| Crystal | Space group | Theory | Remark | Result |
|---|---|---|---|---|
| C8H10I3PTi | P-1, no. 2 | ML-r²SCAN+rVV10 | - | effective mass of holes 3.8 m0 |
| PdCu3(100)/CaZrO3(010) | - | ML-r²SCAN+rVV10 with HSE06 band edges | this method failed a lab check | n-type Schottky barrier height 2.28 eV |
| a-GeSbS (atomic ratio Ge:Sb:S = 15:21:64) | - | an ML model of a learned potential | - | mass density ρm 3.29 g/cm³ |
| NiP3 on GaN(000-1) | - | ML-r²SCAN with HSE06 band edges | this method failed a lab check | n-type Schottky barrier height 0.51 eV |